The (110) surface of copper oxysulfate (Cu2O(SO4)) in C2/c was studied in ML-r2SCAN+U, where its surface energy equals 0.52 J/m2. Mn_i migration in CuMnCl3 in C2/m (ion charge: 2, path: the easiest) was studied in ML-r2SCAN+U+rVV10 on a learned potential's paths, where its migration barrier equals 0.97 eV. Within ML-r2SCAN meta-GGA, the (111) surface of Cu4Ta6Mo6As2C9 in C2/m is found to have an adsorption energy of H by r2SCAN of -0.66 eV. Within ML-HSE06+SOC, Zn0.8125Mg0.1875S0.125Se0.875/Ge on GaAs(001) (remark: this method failed a lab check) is found to have a hole barrier from the first layer into the second of -1.71 eV. Within an ML model of a dielectric-dependent hybrid+SOC, AgNbO3/YScO3 on NdGaO3(001) (remark: this method failed a lab check) is found to have an electron barrier from the first layer into the second of 3.76 eV. Within ML-r2SCAN meta-GGA, the a-SiO2/a-HfO2 interface with GeO_x interlayer (Ge dose 10.9×10¹⁴ cm⁻²) (remark: a learned potential made the glass; this method failed a lab check; the HfO2 is largely crystalline) is found to have a threshold shift of -0.060 V. The (10-12) surface of Zr4MoC3 in P63/mmc was studied in ML-r2SCAN meta-GGA, where its surface energy equals 2.19 J/m2. Ta3InC in Cmcm was studied in ML-r2SCAN meta-GGA, where its predicted band gap equals 0.00 eV. K3Ta3RuO11 in I4/mmm was studied in ML-r2SCAN meta-GGA, where its plasma frequency equals 1.64 eV. the ScHf/ZrO2 interface was studied in ML-r2SCAN meta-GGA (remark: a learned potential made the glass; this method failed a lab check), where its effective work function equals 3.63 eV. germanium-arsenic-selenium glass (29 at.% Ge, 32 at.% As and 39 at.% Se) was studied in ML-r2SCAN with HSE06's shift (remark: a learned potential made the glass; this method failed a lab check), where its predicted Tauc gap equals 1.06 eV. monolayer h-BN in contact with Mo(100) was studied in ML-r2SCAN+rVV10 with HSE06 band edges (remark: this method failed a lab check), where its electron barrier equals 1.91 eV. Sr2PtSbN in P4/mmm was studied in ML-r2SCAN+rVV10, where its plasma frequency equals 4.81 eV. Within ML-r2SCAN meta-GGA, Ca3Ga2N4 in C2/c is found to have an electronic permittivity of 5.67. Within ML-r2SCAN meta-GGA, NaAg3HfSe4 in P-43m is found to have an electronic permittivity by r2SCAN of 4.81. Within ML-r2SCAN+rVV10 with HSE06 band edges, monolayer WSi2N4 in contact with 1T-TaSe2 (remark: this method failed a lab check) is found to have an electron barrier of 2.01 eV. In0.25Al0.0625Ga0.6875Sb/In0.4375Al0.5625As0.4375Sb0.5625 on InAs(001) was studied in ML-HSE06+SOC (remark: this method failed a lab check), where its electron barrier from the first layer into the second equals 0.09 eV. Within an ML model of a dielectric-dependent hybrid+SOC, β-(In0.125Ga0.875)2O3/β-Al0.5In0.5GaO3 on β-Ga2O3(−201) (remark: this method failed a lab check) is found to have a hole barrier from the first layer into the second of -0.27 eV. Within ML-r2SCAN+rVV10, Na2ThTe3 in C2/m is found to have a hole mass of 1.34 m_e. monolayer GaTe in contact with Co(10-10) was studied in ML-r2SCAN+rVV10 with HSE06 band edges (remark: this method failed a lab check), where its electron barrier equals 0.61 eV. Within ML-HSE06 hybrid DFT, orthorhombic perovskite neodymium scandate is found to have an electronic permittivity of 4.22. Within an ML model of a dielectric-dependent hybrid+SOC, NaTa0.25Nb0.75O3/AgTa0.25Sb0.75O3 on SrTiO3(001) (remark: this method failed a lab check) is found to have a hole barrier from the first layer into the second of -0.64 eV. Within ML-r2SCAN meta-GGA, Si32.2Mg5.6Sr2O36.7N23.5 glass (remark: a learned potential made the glass) is found to have a formation energy of -2.14 eV/atom. Within ML-r2SCAN meta-GGA, SiO2/HfO2 (amorphous, dipole layer: Mo oxide) (remark: a learned potential made the glass; this method failed a lab check; the HfO2 is largely crystalline) is found to have a threshold shift of -0.245 V. CrMnRu2 in Amm2 was studied in ML-r2SCAN meta-GGA, where its resistivity at 300 K equals 36.1 μΩ cm. Sr6CaAc2Tl4 in Imma was studied in ML-r2SCAN meta-GGA, where its formation energy equals -0.37 eV/atom. The (10-12) surface of CaIr6Si4 in P-6m2 was studied in ML-r2SCAN meta-GGA, where its surface energy equals 2.12 J/m2. Within ML-r2SCAN+rVV10, tetragonal SnO2(110) with a cubic LaS(100) overlayer (remark: this method failed a lab check) is found to have a work of separation of 2.14 J/m². Within ML-r2SCAN meta-GGA, a Sc6Al17Ga3Cu10(100) slab in P2/c is found to have a work function of 4.33 eV. CsK2Nb3O9 in P4mm was studied in ML-r2SCAN+D4, where its formation energy equals -2.79 eV/atom. Within ML-DD-RSH-CAM, a N-on-P substitution (N_P) in MgCdSi2P4 in I-4 (remark: further charges may be stable) is found to have a transition level above valence band (0/-1) of 2.17 eV. Within ML-PBEsol+SOC, Co4Ga3Al in P4/mmm is found to have a resistivity at 300 K of 7.2 μΩ cm.